# Surrogate-model predictions for real and hypothetical materials (not first-principles results)

ML-r2SCAN+U+rVV10 run on NbV₇O₁₄ (space group Cc, No. 9) finished: static permittivity = 23